Surrogate-model predictions

At the surrogate HSE06 hybrid DFT level, a complex of substitutional Te and substitutional Bi (TeGe–BiGe) in Ge shows a binding energy E_b (neutral pair from neutral constituents, > 0 is attractive) of 0.33 eV.
According to ML-estimated HSE06 hybrid DFT, a complex of a N-on-O substitution and a Be-on-Al substitution (NO–BeAl) in α-Al2O3 has a binding energy E_b ((Be_Al–N_O)^-1 formed from Be_Al^-1 + N_O^0, > 0 is attractive) of 0.22 eV.
According to ML-predicted HSE06 hybrid DFT, a complex of a vanadium interstitial and substitutional As in Si has a binding energy E_b (neutral pair from neutral constituents, > 0 is attractive) of 0.49 eV.
At the ML-estimated HSE06 hybrid DFT level, a complex of a Fe interstitial and a B-on-C substitution (Fe_i–B_C) in 4H-SiC shows a binding energy E_b ((B_C–Fe_i)^+1 formed from B_C^0 + Fe_i^+1, > 0 is attractive) of 1.71 eV.
At the ML-estimated HSE06 hybrid DFT level, a complex of a Co interstitial and a missing W atom (Co_i–v_W) in 2H-WSe2 in P6_3/mmc (remark: shallow levels aren't counted) shows a (-2/-3) defect level above the top of the valence band of 1.43 eV.
According to ML-HSE06 hybrid DFT, a complex of a B-on-Si substitution and an As-on-Si substitution (BSi–AsSi) in alpha-quartz SiO2 in P3_221 has a binding energy E_b ((As_Si–B_Si)^+1 formed from As_Si^+1 + B_Si^0, > 0 is attractive) of 0.28 eV.
At the surrogate r2SCAN meta-GGA level, Hf migration by the vacancy mechanism in ZnSe in F-43m (zinc-blende, on Zn's site, paired with a vacancy of Zn, charge 0) shows a migration barrier of 1.63 eV.
At the estimated HSE06 hybrid DFT level, Na on Ga's site next to interstitial Ni in wurtzite GaN in P63mc (remark: shallow levels aren't counted) shows a (0/-1) defect level above the top of the valence band of 1.83 eV.
At the ML-estimated HSE06 hybrid DFT level, a complex of a Mo-on-B substitution and a Ga-on-N substitution (MoB–GaN) in BN in F-43m shows a binding energy E_b ((Ga_N–Mo_B)^+3 formed from Ga_N^+1 + Mo_B^+2, > 0 is attractive) of 1.71 eV.
At the ML-HSE06 hybrid DFT level, interstitial Co diffusion in ordered zincblende SiGe in F-43m (+1 charge state) shows a migration barrier of 0.62 eV.
According to ML-HSE06 hybrid DFT, a complex of a Mn interstitial and a Ca-on-La substitution (Mn_i–Ca_La) in A-type La2O3 has a binding energy E_b ((Ca_La–Mn_i)^0 formed from Ca_La^-1 + Mn_i^+1, > 0 is attractive) of 0.52 eV.
At the surrogate HSE06 hybrid DFT level, Sn on Zr's site next to Ti on Zr's site in monoclinic ZrO2 in P21/c (remark: shallow levels aren't counted) shows a (0/-1) defect level above the top of the valence band of 3.76 eV.
According to ML-predicted HSE06 hybrid DFT, a complex of a Sr-on-Ga substitution and a C-on-As substitution (SrGa–CAs) in gallium arsenide GaAs has a binding energy E_b ((C_As–Sr_Ga)^0 formed from C_As^-1 + Sr_Ga^+1, > 0 is attractive) of 0.76 eV.
At the estimated HSE06 hybrid DFT level, a complex of a Fe-on-Si substitution and a Fe-on-Si substitution (FeSi–FeSi) in ZrSiO4 in I4_1/amd shows a binding energy E_b ((Fe_Si–Fe_Si)^-2 formed from Fe_Si^-1 + Fe_Si^-1, > 0 is attractive) of -0.05 eV.
According to ML-HSE06 hybrid DFT, a complex of a Ta-on-Al substitution and a La-on-Al substitution (TaAl–LaAl) in aluminum nitride AlN has a binding energy E_b (neutral pair from neutral constituents, > 0 is attractive) of 0.41 eV.
According to ML-HSE06 hybrid DFT, Lu on Si's site next to a vacancy of Si in β-Si3N4 in P63/m has a binding energy E_b (neutral pair from neutral constituents, > 0 is attractive) of 2.45 eV.
According to ML-estimated HSE06 hybrid DFT, a vacancy of Hf next to interstitial O in monoclinic HfO2 in P21/c has a binding energy E_b ((v_Hf–O_i)^-4 formed from v_Hf^-4 + O_i^0, > 0 is attractive) of 1.27 eV.
At the ML-HSE06 hybrid DFT level, a complex of a Ca-on-Be substitution and a C-on-O substitution (CaBe–CO) in wurtzite BeO in P6_3mc shows a binding energy E_b ((C_O–Ca_Be)^0 formed from C_O^0 + Ca_Be^0, > 0 is attractive) of 1.03 eV.
According to surrogate r2SCAN meta-GGA, interstitial Ru diffusion in rhombohedral YOF in R-3m (+1 charge state) has a migration barrier of 2.12 eV.
According to estimated HSE06 hybrid DFT, a complex of a Si-on-Ga substitution and an In-on-Ga substitution (SiGa–InGa) in gallium phosphide GaP has a binding energy E_b (neutral pair from neutral constituents, > 0 is attractive) of 0.05 eV.
According to ML-predicted HSE06 hybrid DFT, interstitial Fe diffusion in orthorhombic YF3 in Pnma (+2 charge state) has a migration barrier of 1.54 eV.
At the ML-predicted HSE06 hybrid DFT level, Hf on Ge's site next to interstitial Li in rutile GeO2 in P42/mnm shows a binding energy E_b (Fermi energy at the valence band edge, > 0 is attractive) of 0.08 eV.
According to estimated HSE06 hybrid DFT, a complex of a Sb-on-Hf substitution and an O antisite on the Si site (SbHf–OSi) in HfSiO4 in I4_1/amd has a binding energy E_b ((O_Si–Sb_Hf)^-2 formed from O_Si^-1 + Sb_Hf^-1, > 0 is attractive) of 1.19 eV.
At the ML-estimated HSE06 hybrid DFT level, a complex of a Mn interstitial and a P-on-S substitution (Mn_i–P_S) in sphalerite (ZnS) (remark: shallow levels aren't counted) shows a (+2/+1) defect level above the top of the valence band of 0.8 eV.
At the ML-HSE06 hybrid DFT level, a complex of a N interstitial and a Mn-on-Hf substitution (N_i–Mn_Hf) in hafnium zirconium oxide HfZrO4 in Pc (an ordered alloy) shows a binding energy E_b ((Mn_Hf–N_i)^-2 formed from Mn_Hf^-1 + N_i^-1, > 0 is attractive) of 0.43 eV.
According to surrogate HSE06 hybrid DFT, a complex of a Co interstitial and a Mg-on-Cd substitution (Co_i–Mg_Cd) in cadmium telluride CdTe has a binding energy E_b (Fermi energy at the valence band edge, > 0 is attractive) of 0.07 eV.
At the ML-HSE06 hybrid DFT level, a complex of a Be interstitial and a Mn-on-Mg substitution (Be_i–Mn_Mg) in magnesium oxide MgO shows a binding energy E_b ((Mn_Mg–Be_i)^+4 formed from Mn_Mg^+2 + Be_i^+2, > 0 is attractive) of -1.46 eV.
According to estimated HSE06 hybrid DFT, a complex of a Na interstitial and a C-on-Ga substitution (Na_i–C_Ga) in β-Ga2O3 has a binding energy E_b ((C_Ga–Na_i)^+2 formed from C_Ga^+1 + Na_i^+1, > 0 is attractive) of 0.3 eV.
According to ML-HSE06 hybrid DFT, a complex of a Hf-on-Ti substitution and a F-on-O substitution (HfTi–FO) in rutile TiO2 in P4_2/mnm has a binding energy E_b (neutral pair from neutral constituents, > 0 is attractive) of -0.1 eV.
According to ML-predicted HSE06 hybrid DFT, a complex of a missing O atom and an As-on-Zn substitution (VO–AsZn) in zinc oxide ZnO has a binding energy E_b ((As_Zn–v_O)^+3 formed from As_Zn^+1 + v_O^+2, > 0 is attractive) of 0.16 eV.
According to ML-estimated HSE06 hybrid DFT, a complex of substitutional Pt and substitutional Pd (PtC–PdC) in C in Fd-3m (remark: shallow levels aren't counted) has a (+1/0) defect level above the top of the valence band of 1.28 eV.
According to surrogate HSE06 hybrid DFT, a complex of a Ti-on-In substitution and a Cd-on-In substitution (TiIn–CdIn) in bixbyite In2O3 in Ia-3 has a binding energy E_b ((Cd_In–Ti_In)^+1 formed from Cd_In^0 + Ti_In^+1, > 0 is attractive) of 0.29 eV.